Formula & Functional & Remark & Result \\
\hline
non-crystalline GaSbSe (atomic ratio Ga:Sb:Se = 10:7:83) & ML-r2SCAN+D3 & a learned potential made the glass & estimated gap without tail states 1.24 eV \\
non-crystalline GeSiS (atomic ratio Ge:Si:S = 28:13:59) & ML-HSE06 & a learned potential made the glass & estimated gap without tail states 2.79 eV \\
non-crystalline Si$_{23.4}$Al$_{16.3}$O$_{38.6}$N$_{21.7}$ & ML-r²SCAN & a learned potential made the glass & estimated gap with tail states 3.56 eV \\
amorphous Si72Y28 oxide & ML-r²SCAN & a learned potential made the glass & estimated gap with tail states 4.74 eV \\
non-crystalline GeAsTe (atomic ratio Ge:As:Te = 7:32:61) & ML-HSE06 & a learned potential made the glass & estimated gap without tail states 1.34 eV \\
non-crystalline AsSeS (atomic ratio As:Se:S = 42:6:52) & ML-r2SCAN+D3 & a learned potential made the glass & estimated gap without tail states 1.99 eV \\
non-crystalline Al$_{14}$Si$_{12.8}$Sr$_{7.4}$Y$_{4.7}$O$_{61.1}$ & ML-r²SCAN & a learned potential made the glass & estimated gap with tail states 4.38 eV \\
non-crystalline La$_{20.9}$Si$_{14.6}$Al$_{3.9}$O$_{48.4}$N$_{12.1}$ & ML-r²SCAN & a learned potential made the glass & estimated gap with tail states 3.36 eV \\